Within ML-r2SCAN0, GdPtF7 (#4) is found to have a formation energy of -2.91 eV/atom.